# Surrogate-model predictions (not first-principles results)

Formula, Space group, Theory, Ionic permittivity
CoP2F12, P-1, ML-r²SCAN+U+rVV10 and HSE06, 2.1